Machine-learning estimates, not calculations

When the L12 Ni₃Si(111)/cubic Nb₃Sn(111) interface is calculated with ML-r2SCAN+rVV10, the W_sep is 3.76 J m⁻².

We ran ML-r2SCAN+rVV10 on the WC-type MoP(0001)/spinel Mg₂GeO₄(111) interface (remark: this method failed a lab check: work of separation) and found that its W_sep is 3.27 J m⁻².

When the hexagonal ScAl₃C₃(0001)/orthorhombic BaPdS₂(010) interface is calculated with ML-r2SCAN+rVV10, the W_sep is 2.02 J m⁻².

We ran ML-r2SCAN+rVV10 on Sr(001)/Li₂O(111) (remark: this method failed a lab check: a work of adhesion's change between two substrates) and found that its W_sep is 0.27 J m⁻².

We ran ML-r2SCAN+rVV10 on the cubic SrPd₂(100)/hexagonal Ti₂AlC(0001) interface and found that its W_sep is 3.25 J m⁻².

We ran ML-r2SCAN+rVV10 on the cubic TiRu(110)/B2 HoMg(110) interface and found that its W_sep is 3.13 J m⁻².

When Pm-3m LaCd(110) on P63/mmc InGaO3(11-20) is calculated with ML-r2SCAN+rVV10 (remark: this method failed a lab check: work of separation), the W_sep is 2.84 J m⁻².

When the hexagonal FeSn(0001)/zircon-type TaBO₄(110) interface is calculated with ML-r2SCAN+rVV10 (remark: this method failed a lab check: work of separation), the W_sep is 2.03 J m⁻².

We ran ML-r2SCAN+rVV10 on the CaCu5-type ThIr₅(0001)/cubic BaO(100) interface (remark: this method failed a lab check: work of separation) and found that its W_sep is 1.46 J m⁻².

When Pm-3m TmIn3(110) on Pnma PtSi(101) is calculated with ML-r2SCAN+rVV10, the W_sep is 2.41 J m⁻².

When the α-Th(100)/L21 Co₂FeGa(100) interface is calculated with ML-r2SCAN+rVV10, the W_sep is 3.68 J m⁻².

When the orthorhombic CuTe(001)/monoclinic PbTi₃O₇(100) interface is calculated with ML-r2SCAN+rVV10 (remark: this method failed a lab check: work of separation), the W_sep is 0.26 J m⁻².

We ran ML-r2SCAN+rVV10 on the trigonal Ta₂C(0001)/orthorhombic V₃B₄(112) interface and found that its W_sep is 5.32 J m⁻².

We ran ML-r2SCAN+rVV10 on Re(0001)/ZrSi(111) (remark: this method has passed no lab check, and failed one on pairs that react) and found that its W_sep is 3.82 J m⁻².

We ran ML-r2SCAN+rVV10 on the hexagonal Ru(101̄1)/hexagonal Sr(101̄0) interface and found that its W_sep is 2.56 J m⁻².

We ran ML-r2SCAN+rVV10 on Li(110)/MoB₂(011̄2) (remark: this method has passed no lab check, and failed one on pairs that react) and found that its W_sep is 2.98 J m⁻².

We ran ML-r2SCAN+rVV10 on the hexagonal YB₂(101̄1)/orthorhombic V₂C(111) interface and found that its W_sep is 3.67 J m⁻².

We ran ML-r2SCAN+rVV10 on the antifluorite K₂S(111)/cubic BeSe(110) interface and found that its W_sep is 0.24 J m⁻².

When the tetragonal Ir₃Si(101)/hexagonal ZrB₂(112̄0) interface is calculated with ML-r2SCAN+rVV10, the W_sep is 4.96 J m⁻².

We ran ML-r2SCAN+rVV10 on P-3m1 Ti2O(0001) on I-42d CuBSe2(110) (remark: this method failed a lab check: work of separation) and found that its W_sep is 2.9 J m⁻².

When P63/mcm Hf5Si3(0001) on P21/c Ca3WO6(001) is calculated with ML-r2SCAN+rVV10 (remark: this method failed a lab check: work of separation), the W_sep is 2.06 J m⁻².

When the tetragonal Pt₃Ge(101)/rhombohedral YOF(0001) interface is calculated with ML-r2SCAN+rVV10 (remark: this method failed a lab check: work of separation), the W_sep is 0.45 J m⁻².

When the cubic LaH₂(111)/monoclinic Nb₂Se₃(101̄) interface is calculated with ML-r2SCAN+rVV10, the W_sep is 1.49 J m⁻².

We ran ML-r2SCAN+rVV10 on P63/mmc WB2(0001) on P6/mmm NbB2(10-11) and found that its W_sep is 5.06 J m⁻².